Approximate values from a learned model for possibly hypothetical materials.

When MgPbF6 (space group R-3) is calculated with ML-r²SCAN+rVV10, the shear modulus is 29.5 GPa.

When Ge(100) with an AuIn2 overlayer is calculated with ML-r²SCAN with HSE06 band edges (remark: this method failed a lab check), the electron barrier is 0.68 eV.

When CaSb2H2F14 (space group Pnma) is calculated with ML-r²SCAN, the estimated band gap is 5.99 eV.

When a Se antisite on the Rb site (Se(Rb)) in RbSe4 (space group Pbcm) is calculated with ML-r²SCAN with HSE06 band edges (remark: further charges may be stable), the transition level above valence band (0/-1) is 0.71 eV.